{"compound": "Al2GeS2Se4Zn", "space_group": "P-1", "method": "ML-r2SCAN", "effective mass (holes) [m₀]": 1.31}
{"compound": "AlGaAs2(112) [P-4m2] [zincblende (110)] with a CaIn2P2(10-10) [P63/mmc] overlayer", "method": "ML-r²SCAN+rVV10", "remark": "this method failed a lab check", "work per unit area to separate the interface into two free surfaces [J m⁻²]": 0.64}